Approximate values from a learned model for possibly hypothetical materials (not simulated directly).

SnTa4Nb4O21 (space group P2/c) was studied in ML-r2SCAN meta-GGA, where its hole effective mass equals 5 m_0.